Estimates, from a fitted model

For each compound: ML-estimated hardness [GPa]; ML-estimated Debye θ [kelvins]
In0.9Al0.1: 0.455 126
Ag0.0485Cu0.0015Sb1.9Te2.9: 0.72 162
Ga12Zr: 3.02 269
GeMo2Ru: 9.1 461
Co2.84V0.16Mo: 6.5 501
Ge2Au: 4.20 238
Ta0.89Re0.11: 4.44 274
NbHfAs: 7.2 329
PtCu0.75Ge3.25: 5.3 277
Tl2SnAs2O6: 1.58 227
Cr2YSi2: 6.2 456
Mo3P2: 12.0 482
Sc4N5: 14.8 716
In0.09Fe0.91: 4.64 373
Mn0.36Cu0.64Pt3: 2.55 265
SnO6: 2.88 284
GePt2: 4.08 236
PbS2: 1.59 206
Pd0.94As0.06H: 3.93 292
SnTe2: 0.92 153
NbO3: 7.8 440
FeNbCe: 3.82 221
Nd0.7La0.3: 0.53 154
Hf2ZrCo2As4Pd2: 6.5 303
Ta2MgSr3O9: 11.5 453
CCe2 (space group P63/mmc): 2.64 210
CuCeCaS3 (space group Pnma): 2.64 304
Ti0.4Zr0.6B2: 23.2 1008
In0.7Dy0.3AlO3: 12.6 560
Nb5SnB2: 13.7 461
VCrBeCoPt: 7.5 419
Zn2YGe2N5: 11.9 495